cubic RbF(100)/trigonal La2O2S(01-11) interface / ML-r²SCAN+rVV10 / shortest distance across: 2.59 Å
tetragonal ZrO2(001)/trigonal La2O3(01-11) interface / ML-r²SCAN+rVV10 / shortest distance across: 2.05 Å
hexagonal MgB2(10-10)/tetragonal Ni3P(110) interface / ML-r²SCAN+rVV10 / shortest distance across: 1.92 Å
fcc Al(111)/hexagonal Ti5Si3(10-10) interface / ML-r²SCAN+rVV10 / shortest distance across: 2.54 Å
P21/c MoO2(010) on P-62m CaAgAs(10-10) / ML-r²SCAN+rVV10 / shortest distance across: 2.09 Å
hcp Tl(10-10)/cubic BaSnO3(110) interface / ML-r²SCAN+rVV10 / shortest distance across: 2.40 Å
B2 HoMg(100)/chalcopyrite CuInTe2(001) interface / ML-r²SCAN+rVV10 / shortest distance across: 2.82 Å
P63mc MgTe(10-10) on I-4 InPS4(100) / ML-r²SCAN+rVV10 / shortest distance across: 2.51 Å
rhombohedral PtTe(0001)/tetragonal ZrSiSe(001) interface / ML-r²SCAN+rVV10 / shortest distance across: 3.50 Å
rhombohedral InGaZnO4(11-20)/orthorhombic SiS2(100) interface / ML-r²SCAN+rVV10 / shortest distance across: 2.70 Å
fcc Cu(111)/cubic Pd13Te3(100) interface / ML-r²SCAN+rVV10 / shortest distance across: 2.50 Å
tetragonal AgTcO4(101)/MoSi2-type OsAl2(101) interface / ML-r²SCAN+rVV10 / shortest distance across: 1.72 Å
orthorhombic K2Se3(110)/cubic BaF2(111) interface / ML-r²SCAN+rVV10 / shortest distance across: 2.56 Å
orthorhombic Ca2SnO4(111)/orthorhombic TlF3(101) interface / ML-r²SCAN+rVV10 / shortest distance across: 2.10 Å
cubic Rb2O(111)/tetragonal ZrO2(001) interface, fit 2 / ML-r²SCAN+rVV10 / shortest distance across: 2.99 Å
cubic Rb2PtCl6(100)/hexagonal GaS(0001) interface / ML-r²SCAN+rVV10 / shortest distance across: 3.47 Å